Values estimated by a neural network for materials that may not exist (not first-principles results)

Compound; Symmetry; Case; Theory; Remark; Result
Mg (10-10)/monolayer PtTe2 junction; -; -; ML-r2SCAN+rVV10; -; ideal work of separation (unrelaxed) 0.76 J/m^2
NbNi2Se2 in bilayer form; -; -; ML-r2SCAN+rVV10; this method failed a lab check; energy per unit area required to separate the layers 0.378 J/m^2
SrPtBi2; Cmmm; (010) surface; ML-r2SCAN+rVV10; -; WF 3.35 eV
magnesium manganese scandium oxide (MgMn3Sc8O16); #115; (112) facet; ML-r2SCAN; -; surface energy 1.42 J/m^2
amorphous B2O3–SiO2–Ga2O3 (67.2 mol% B2O3, 27.6 mol% SiO2, 5.2 mol% Ga2O3); -; -; ML-r2SCAN; a learned potential made the glass; static relative permittivity 3.74
iron cobalt germanide (FeCoGe4); #125; -; ML-r2SCAN; -; room-temperature resistivity 47 μΩ cm
rubidium lithium neptunium selenide (RbLiNp2Se4); #8; -; ML-r2SCAN; -; E_f -1.75 eV atom⁻¹
hafnium tin carbide (Hf6Sn3C4); #194; -; ML-PBEsol; -; modulus of elasticity in shear 100 GPa
InSiTe3; #162; point defect Pd_Te; ML-HSE06; further charges may be stable; trap level E_t − E_v (+/0) 0.35 eV
aluminum ruthenium oxide (Al3RuO6); #3; -; ML-r2SCAN+U; -; predicted VBM–CBM gap 0.78 eV
Ag (001)/V2C (111) (ζ-Fe2N structure) interface; -; -; ML-r2SCAN+rVV10; this method failed a lab check; reversible work per unit area to separate the interface into two free surfaces 2.39 J/m^2
AgZn2InSe4; I-42m; Ag and Zn on each other's sites, charge: 0; ML-r2SCAN; -; formation energy of a close antisite pair 0.23 eV
MgCoF5; P-1; -; ML-r2SCAN+U; -; electron effective mass m* 33 m_0
amorphous Hf0.53Sc0.47O1.16N0.41; -; -; ML-r2SCAN+rVV10; a learned potential made the glass; Young's modulus 152 GPa
PrCu4Pd; Cmmm; -; ML-r2SCAN; -; Drude plasma energy ħΩ_p 4.98 eV
junction between In0.125Ga0.875As0.625Sb0.375 and In0.9375Ga0.0625As0.625P0.375, (001) orientation, at the in-plane lattice constant of AlAs0.625P0.375; -; -; ML-HSE06 + spin-orbit coupling; this method failed a lab check; conduction band offset of In0.9375Ga0.0625As0.625P0.375 with respect to In0.125Ga0.875As0.625Sb0.375 -0.44 eV
HfRh3/InAs (110) Schottky junction; -; -; ML-r2SCAN with HSE06 band edges; this method failed a lab check; φ_Bn -0.37 eV
CoFeF4; Pnc2; at 300 K; ML-r2SCAN+U+rVV10; -; isotope-pure lattice thermal conductivity (LTC) 6.2 W/m-K
samarium lanthanum arsenide (SmLaAs2); #143; -; ML-PBEsol; -; E_f -1.53 eV atom⁻¹
Zr3Ru/amorphous Al2O3 interface; -; -; ML-r2SCAN; a learned potential made the glass; work of separation W_sep without relaxation 3.35 J/m^2
YbVO4; Im-3; at 300 K; ML-r2SCAN; -; isotope-pure lattice thermal conductivity (LTC) 4.6 W/m-K
junction between β-(AlxGa1−x)2O3 (x = 0.75) and β-Al0.25In0.5Ga1.25O3, (010) orientation, at the in-plane lattice constant of β-Al0.5In0.25Ga1.25O3; -; -; an ML model of a dielectric-dependent hybrid + spin-orbit coupling; this method failed a lab check; valence band offset of β-Al1.5Ga0.5O3 with respect to β-Al0.25In0.5Ga1.25O3 -0.28 eV
Rb3Mg2ZnAs3; Imm2; -; ML-r2SCAN; -; predicted VBM–CBM gap 1.29 eV
Y3Pd5Si; Imma; -; ML-r2SCAN; -; E_f -0.94 eV atom⁻¹